Estimates for ideal, clean interfaces

We ran surrogate r2SCAN+rVV10 on Pd2Si(10-10) covered by SrPd5(10-10) and found that its ideal work of separation is 3.4 J/m2. When LuPd(100) covered by Ti5Se4(100) is calculated with surrogate r2SCAN+rVV10, the ideal work of separation is 1.5 J/m2. When the interface between Ce(001) and TiAl-terminated Ti3AlN(001) (antiperovskite type) is calculated with surrogate r2SCAN+rVV10 (remark: this method has passed no lab check, and failed one on pairs that react), the ideal work of separation is 2.4 J/m2. When NbRh3(100) covered by Zn(0001) is calculated with surrogate r2SCAN+rVV10, the ideal work of separation is 3.7 J/m2. When GaAs(110) covered by Cu6Sn5(100) is calculated with surrogate r2SCAN+rVV10 (remark: this method failed a lab check: work of separation), the ideal work of separation is 1.1 J/m2. When Ti3AlN(100) covered by Cu(100) is calculated with surrogate r2SCAN+rVV10, the ideal work of separation is 3.1 J/m2. We ran surrogate r2SCAN+rVV10 on NbB2(0001) covered by Pt2Si(101) and found that its ideal work of separation is 4.2 J/m2. When BAs(111)B covered by ZrH2(101) is calculated with surrogate r2SCAN+rVV10 (remark: this method failed a lab check: work of separation), the ideal work of separation is 2.2 J/m2. We ran surrogate r2SCAN+rVV10 on ZrGe2(010) covered by PtGe(001) and found that its ideal work of separation is 2.5 J/m2. We ran surrogate r2SCAN+rVV10 on ZrGeTe4(010) covered by Cs2O(0001) and found that its ideal work of separation is 0.3 J/m2. When FeRh(110) covered by Mo3Ge(100) is calculated with surrogate r2SCAN+rVV10, the ideal work of separation is 4 J/m2. When SrZn2As2(10-11) covered by BaI2(101) is calculated with surrogate r2SCAN+rVV10, the ideal work of separation is 0.3 J/m2.